## Imma Zn2SnO4(101) [spinel (111)] on R-3m KNdTe2(10-14)
ML-r2SCAN+rVV10 results
shortest distance across: 2.27 Å

## non-crystalline Bi2O3-PbO (30.5 mol% PbO, balance Bi2O3)
ML-r2SCAN+rVV10 results
remark: a learned potential made the glass
mean coordination of the cations: 4.63

## hexagonal Mg15Co (space group P-6m2, #187)
ML-r2SCAN results
sunlight absorbed by an opaque piece: 16.3 %

## ThSn2O6 (space group C2/c)
ML-HSE06, of the electrons alone, at long wavelengths results
refractive index: 1.97